# Output of a DFT surrogate for real and hypothetical materials (not calculations)

crystal	symmetry	theory	ΔE_f [eV/atom]
FrKFeBr₄	P2₁/m	ML-r2SCAN+U+rVV10	-1.49